ML-HSE06 + SOC predicts that the interface of Mg₀.₅₆₂₅Zn₀.₄₃₇₅Te with CdTe₀.₇₅S₀.₂₅ (substrate: InP(001)) (remark: this method failed a lab check) has a band offset VBM(Zn₀.₄₃₇₅Mg₀.₅₆₂₅Te) − VBM(CdS₀.₂₅Te₀.₇₅) of -0.2 eV. ML-r²SCAN predicts that ScNiPtGa [P-3m1] has an E_f of -0.8 eV/atom. ML-r²SCAN predicts that Sc₅Pb₃/AlGaSb₂(001) has a specific interface energy γ_i of -0.3 J m⁻². ML-r2SCAN with HSE06 band edges predicts that N on the O site in ordered Mg₀.₅Zn₀.₅O [P3m1, #156] (remark: further charges may be stable) has a (0/+) charge transition level above the VBM of 0.8 eV. ML-r²SCAN predicts that amorphous SiO2/HfO2 with an oxide layer of 50% Ba and 50% Ga (remark: a learned potential made the glass; this method failed a lab check; the HfO2 is largely crystalline) has a ΔV_th of -0.75 V. ML-HSE predicts that Bi₃BrO₇ [Pmmn, #59] has a predicted energy band gap of 1.4 eV. ML-r²SCAN predicts that Ir₄La₃Mn₃Sb₃ [Immm, #71] has a bulk modulus of 114 GPa. ML-r2SCAN+rVV10 gives P63/mmc Be(0001) on Cmc21 MoP2(010) (remark: this method failed a lab check) a work of separation of 1.7 J m⁻². ML-r2SCAN+rVV10 gives Y–Hf–O glass (36.7 at.% Y, 2.8 at.% Hf and 60.6 at.% O) (remark: a learned potential made the glass) a Young's modulus of 114 GPa. ML-RPBE predicts that the (021) surface of Mg2BeSSe2 [Cmc21] has an adsorption energy of atomic carbon at the GGA-RPBE level of 4.5 eV. ML-r2SCAN+rVV10 with HSE06 band edges gives HfSi₂(010) [Cmcm] on top of LaSF(001) [P4/nmm] (remark: this method failed a lab check) a barrier height Φ_Bn of -0.2 eV. ML-r²SCAN predicts that crystalline CrN on amorphous HfO2 with 7 O/nm² between them (remark: a learned potential made the glass) has a rigid work of separation of 3.3 J m⁻². ML-r²SCAN gives Ni₄B₃/GaN(0001) a specific interface energy γ_i of 1.8 J m⁻². ML-r²SCAN gives Ta3Cu on amorphous ZrO2 with 4.5 O/nm² between them (remark: a learned potential made the glass) a rigid work of separation of 3.5 J m⁻². ML-r²SCAN predicts that the a-Al₂O₃/Sb₃Cd interface (remark: a learned potential made the glass; this method failed a lab check) has an effective work function (EWF) of 4.3 eV. ML-r2SCAN+rVV10 gives PrH₂(110) [Fm3̄m]/BeS(110) [F4̄3m] (remark: this method failed a lab check) a work of separation of 0.9 J m⁻².